Values estimated by a neural network (not first-principles results).

Q: What does ML-r²SCAN give for N in contact with a-SiO2 (remark: a learned potential made the glass; this method failed a lab check)?
A: The effective work function (EWF) is 4.0 eV.

Q: What does ML-r²SCAN give for Y4Ag3Zn (P4/mmm)?
A: The estimated band gap E_g is 0.0 eV.

Task: estimate the ML-r2SCAN+rVV10 result for a-Si19.5Hf19.5O27.5N33.6 (remark: a learned potential made the glass).
Answer: modulus of elasticity 157 GPa

Q: What does ML-r2SCAN with HSE06 band edges give for an yttrium self-interstitial (Y_i) in Y3Sc5O12 (Ia-3d) (defect formation energy minimized over growth conditions) (remark: further charges may be stable)?
A: The defect formation energy at mid-gap is -0.7 eV.

Q: What does ML-HSE06, on the structure from r2SCAN+rVV10 give for Sr2Eu(AsO4)2 (R-3m)?
A: The electronic dielectric constant is 3.2.

Task: estimate the ML-r²SCAN result for Ti5Ge4 (Pnma).
Answer: bulk modulus B 137 GPa

Q: What does ML-r2SCAN+rVV10 give for bilayer AgBr(H2O)2 (remark: this method failed a lab check)?
A: The interfacial work of separation is 0.45 J m-2.

Task: estimate the ML-r²SCAN result for a neutral N vacancy in TiZr3N4 (Cmmm) (N-rich).
Answer: E_form 3.3 eV

Q: What does ML-r²SCAN give for the Cr10Mo5N6 (510) surface (C2/c)?
A: The specific surface energy is 2.2 J m-2.

Q: What does ML-r²SCAN give for Hg3CuSiTe7 (P4)?
A: The average electron effective mass is 0.6 m_e.

Task: estimate the ML-HSE result for K2S (Fm-3m).
Answer: estimated band gap E_g 3.4 eV

Task: estimate the ML-r²SCAN result for Tm2PtNi2 (P-1) (remark: 4f levels left out).
Answer: estimated band gap E_g 0.0 eV

Q: What does ML-r2SCAN, from the Fermi surface give for Sc2In8Ag2O12F5 (C2)?
A: The mean intraband plasma frequency is 2.0 eV.

Task: estimate the ML-r²SCAN result for NbRh4Sb (I4/mmm).
Answer: bulk modulus B 200 GPa

Q: What does ML-optB86b-vdW give for K3BrF2 (Immm)?
A: The estimated band gap E_g is 4.7 eV.

Q: What does ML-r²SCAN give for GeRu2O6 (P21/c)?
A: The plasma frequency is 1.1 eV.

Q: What does ML-HSE give for a vacancy on the selenium sublattice (VSe) in FrAsSe2 (Pbca) (remark: further charges may be stable)?
A: The ε(1+/0) − E_v is 0.6 eV.

Task: estimate the ML-r2SCAN+rVV10 with HSE06 band edges result for Y(0001) on TiO2(001) (anatase structure).
Answer: electron barrier height 0.0 eV

Task: estimate the ML-r²SCAN result for NiBi2 on BeTe(001).
Answer: interfacial energy per unit area (γ_int) 0.5 J m-2

Q: What does an ML model of the study of a defect (r2SCAN, against HSE06's band edges) give for interstitial hydrogen (H_i) in Sr2WN3 (P-1) (remark: further charges may be stable)?
A: The formation energy of the defect with the Fermi level at mid-gap, under growth conditions that favour it is 1.0 eV.

Task: estimate the ML-r2SCAN+rVV10 result for amorphous Se74Ba22Mo4 oxide (remark: a learned potential made the glass).
Answer: modulus of elasticity 33 GPa

Task: estimate the ML-RPBE result for the (10-11) surface of Hf2AlC (P63/mmc).
Answer: RPBE ΔE_ads(*H) -1.1 eV

Q: What does ML-r²SCAN give for Ba2PdCu (Pmmn)?
A: The plasma frequency is 3.1 eV.

Q: What does ML-r²SCAN give for Sc3Al4V6FePd10 (Cm)?
A: The heat of formation is -0.6 eV per atom.